Surrogate-model predictions

## α-quartz SiO2 in P3221, Cu_Si substitutional defect paired with Na on the Si sublattice at nearest-neighbour distance
surrogate HSE06 results
binding energy evaluated at the valence band's top: 2.1 eV

## monoclinic HfO2, nearest-neighbor pair of a cobalt atom at an interstitial site and substitutional silicon on the hafnium sublattice
ML-predicted HSE06 results
binding energy of the neutral pair: 1.24 eV

## silicon, Ga-on-Si substitution directly beside Ag at a site normally held by Si
ML-HSE06 results
energy lowering upon pairing, Ag_Si(0) + Ga_Si(-1) → Ag_Si–Ga_Si(-1): 0.67 eV

## wurtzite GaN in P63mc, O_N-Y_Ga complex
estimated HSE06 results
binding energy (positive if they attract) (O_N(+1) + Y_Ga(0) → O_N–Y_Ga(+1)): 0.45 eV